These calculated values have been blurred a little, so none is exact

Crystal & Symmetry & Case & Theory & Transition level ε(+/0) measured from the VBM [eV] \\
\hline
monoclinic HfO2 & No. 14 & In_Hf–H_i pair & approximate HSE06 hybrid DFT & 0.79 \\